Surrogate-model predictions

rhombohedral LaAlO3, first-neighbour pair formed by one Zr atom in place of a host Al atom and B substituting for La by ML-predicted HSE06 → stabilization energy of the pair in B_La(-3) + Zr_Al(+1) → B_La–Zr_Al(-2) 1.15 eV
cubic BAs, Mg_B-H_i complex by ML-HSE06 (remark: shallow levels aren't counted) → thermodynamic 0/-2 level above the valence band 1.59 eV
α-Al2O3, nearest-neighbor pair of Hf at an Al site and a Be_Al substitution by ML-estimated HSE06 → binding energy of the complex formed via Be_Al(-1) + Hf_Al(0) → Be_Al–Hf_Al(-1) 0.4 eV
baddeleyite-type HfO2, Sn atom occupying a Hf site paired with an extra, interstitial H atom by ML-predicted HSE06 (remark: shallow levels aren't counted) → CBM-referenced depth of ε(+1/-1) 1.79 eV
monoclinic ZrO2 (P21/c), first-neighbour pair formed by one Zn atom in place of a host Zr atom and F at an interstitial site by surrogate HSE06 (remark: shallow levels aren't counted) → E_C − ε(+1/0) 4.82 eV
GaP (F-43m), lanthanum migration by the vacancy mechanism, zinc-blende, on Ga's site, paired with a vacancy of Ga, charge -3 by surrogate HSE06 → migration barrier 2.55 eV
α-quartz SiO2, one C atom in an interstitial position immediately neighbouring the C interstitial by estimated HSE06 → neutral binding energy 3.67 eV
rock-salt MgO, fluorine substituting for oxygen paired with an extra, interstitial copper atom by ML-HSE06 → energy released by the reaction F_O(+1) + Cu_i(+1) → F_O–Cu_i(+2) -0.3 eV
Si-I, P on Si's site next to interstitial Si by ML-HSE06 → energy lowering upon pairing, P_Si(+1) + Si_i(0) → P_Si–Si_i(+1) 0.54 eV
zinc-blende GaAs, Sb at a site normally held by Ga adjacent to Ti at a site normally held by Ga by estimated HSE06 → binding energy (positive if they attract) (Sb_Ga(+2) + Ti_Ga(0) → Sb_Ga–Ti_Ga(+2)) 0.03 eV
rhombohedral YOF, Sb_int^+3 by surrogate HSE06 → energy barrier for diffusion (excluding formation) 2.19 eV
wurtzite ZnO, Br substituting for O as a nearest neighbour of the Te_O substitutional defect by surrogate HSE06 (remark: shallow levels aren't counted) → thermodynamic charge transition level (+2/+1) from the valence band 0.25 eV